Surrogate-model predictions (not calculations):

We ran ML-r2SCAN+rVV10 on 91.3SnO2-8.7Ga2O3 glass (mol%) (remark: a learned potential made the glass) and found that its E is 130 GPa.